Machine-learning estimates, not calculations

| formula | symmetry | case | theory | remark | result |
|---|---|---|---|---|---|
| beta-Ga2O3 | - | phosphorus substitutional on gallium adjacent to a gallium self-interstitial (P_Ga–Ga_i) | estimated HSE06 | - | E_bind for neutral pair from neutral constituents (positive if bound) 1.63 eV |
| Ga1 In1 O4 Zn1 | P2/m, monoclinic | fluorine substitutional on oxygen adjacent to a tellurium substitutional on oxygen (FO–TeO), alloy in an ordered configuration | ML-HSE06 | - | E_bind for (F_O–Te_O)[5+] formed from F_O[+] + Te_O[4+] (positive if bound) -0.96 eV |
| monoclinic HfO2 | P21/c, monoclinic | aluminum substitutional on hafnium adjacent to a boron substitutional on hafnium (AlHf–BHf) | ML-estimated HSE06 | - | E_bind for Fermi energy at the conduction band edge (positive if bound) -0.07 eV |
| low quartz (SiO2) | - | hafnium substitutional on silicon adjacent to a niobium substitutional on silicon (HfSi–NbSi) | ML-HSE06 | - | E_bind for (Hf_Si–Nb_Si)[-] formed from Hf_Si[0] + Nb_Si[-] (positive if bound) 0.64 eV |
| HfZrO4 | Pc | La on Hf's site next to interstitial Cu, an ordered alloy | ML-HSE06 | shallow levels aren't counted | E_c − ε(2-/3-) 0.02 eV |
| wurtzite GaN | P63mc | Nb on Ga's site next to Zr on Ga's site | estimated HSE06 | - | E_bind for Fermi energy at the valence band edge (positive if bound) -0.76 eV |
| B1 N1 | F-43m, cubic | niobium substitutional on boron adjacent to a titanium substitutional on boron (NbB–TiB) | ML-estimated HSE06 | - | E_bind for Fermi energy at the valence band edge (positive if bound) -1.03 eV |
| c-In2O3 | - | calcium substitutional on indium adjacent to an indium vacancy defect (CaIn–VIn) | ML-HSE06 | - | E_bind for (Ca_In–v_In)[+] formed from Ca_In[0] + v_In[+] (positive if bound) 1.57 eV |
| Si | - | single vacancy adjacent to the vanadium interstitial | ML-estimated HSE06 | - | E_bind for neutral pair from neutral constituents (positive if bound) 3.05 eV |
| As1 Ga1 | - | cadmium substitutional on gallium adjacent to the potassium interstitial (Cd_Ga–K_i) | ML-HSE06 | - | E_bind for neutral pair from neutral constituents (positive if bound) 1.79 eV |
| 2H-WSe2 | - | cobalt interstitial adjacent to the chromium interstitial (Co_i–Cr_i) | ML-HSE06 | - | E_bind for (Co_i–Cr_i)[+] formed from Co_i[0] + Cr_i[+] (positive if bound) 0.46 eV |
| sapphire (Al2O3) | - | hafnium substitutional on aluminum adjacent to the nitrogen interstitial (Hf_Al–N_i) | estimated HSE06 | - | E_bind for (Hf_Al–N_i)[0] formed from Hf_Al[+] + N_i[-] (positive if bound) 1.5 eV |
| Al1 N1 | - | magnesium substitutional on aluminum adjacent to a phosphorus substitutional on aluminum (MgAl–PAl) | ML-estimated HSE06 | shallow levels aren't counted | ε(+/-) − E_v 4.4 eV |
| monoclinic ZrO2 | P21/c | Mn on Zr's site next to interstitial Cl | ML-HSE06 | shallow levels aren't counted | ε(3+/2+) − E_v 0.21 eV |
| 4H-SiC | - | palladium substitutional on carbon adjacent to a platinum substitutional on carbon (PdC–PtC) | estimated HSE06 | - | E_bind for (Pd_C–Pt_C)[2+] formed from Pd_C[+] + Pt_C[+] (positive if bound) 0.9 eV |
| tetragonal SrTiO3 | - | hafnium substitutional on titanium adjacent to an oxygen vacancy defect (HfTi–VO) | surrogate HSE06 | - | E_bind for neutral pair from neutral constituents (positive if bound) -0.28 eV |
| rhombohedral LaAlO3 | R-3c, rhombohedral | aluminum vacancy defect adjacent to the copper interstitial (v_Al–Cu_i) | estimated HSE06 | shallow levels aren't counted | E_c − ε(2+/0) 4.66 eV |
| Ga1 P1 | - | copper substitutional on gallium adjacent to an indium substitutional on gallium (CuGa–InGa) | surrogate HSE06 | - | E_bind for Fermi energy at the valence band edge (positive if bound) 0.07 eV |
| Cu2O | Pn-3m | Ru migration by the interstitial mechanism, cuprite, charge +1 | ML-estimated HSE06 | - | migration barrier 0.86 eV |
| CaF2 | Fm-3m | C on F's site next to O on F's site | ML-predicted HSE06 | shallow levels aren't counted | ε(2-/3-) − E_v 7.42 eV |
| hexagonal La2O3 | P-3m1 | Nb on La's site next to Nb on La's site | ML-HSE06 | - | E_bind for (Nb_La–Nb_La)[+] formed from Nb_La[0] + Nb_La[+] (positive if bound) 0.54 eV |
| α-quartz GeO2 | - | carbon substitutional on oxygen adjacent to a fluorine substitutional on oxygen (CO–FO) | ML-predicted HSE06 | shallow levels aren't counted | ε(4+/3+) − E_v 0.18 eV |
| MgO | Fm-3m | Sr migration by the vacancy mechanism, rock-salt, on Mg's site, paired with a vacancy of Mg, charge -2 | surrogate HSE06 | - | migration barrier 2.43 eV |
| cubic Sc2O3 | Ia-3, cubic | oxygen vacancy defect adjacent to the iron interstitial (v_O–Fe_i) | ML-predicted HSE06 | - | E_bind for (v_O–Fe_i)[-] formed from v_O[-] + Fe_i[0] (positive if bound) 1.11 eV |